Formula & Symmetry & Method & Remark & Estimated Eg [eV] \\
\hline
GaGe & Cmcm & ML-DFT (r2SCAN) & - & 0.0 \\
C6H6N4S4 & C2/c & ML-r2SCAN+rVV10 & - & 2.6 \\
B90 Ta44 Ti1 & C2/m & ML-DFT (r2SCAN) & - & 0.0 \\
Ag1 Ca2 I5 & C2/m & ML-DFT (r2SCAN) & - & 3.4 \\
Mg3 Na2 Si2 & R3m & ML-LAK & - & 0.4 \\
As9 Ca9 La1 Y2 & P4₂/m & ML-r2SCANh & - & 1.2 \\
Ba2Ni2In3Tm & Cm & ML-DFT (r2SCAN) & 4f levels left out & 0.0 \\
H2Au3C4N6 & P1 & ML-r2SCAN+rVV10 & - & 0.7 \\
Ca3 Te4 & I4/mcm & ML-DFT (r2SCAN) & - & 0.1 \\
Ag6Zn5In & Cmmm & ML-DFT (r2SCAN) & - & 0.0 \\
Al7 Ir6 N3 Pt3 & Pm3̄m & ML-DFT (r2SCAN) & - & 0.0 \\
CaZrGe3Ru3O12 & Cmcm & ML-DFT (r2SCAN) & - & 0.8 \\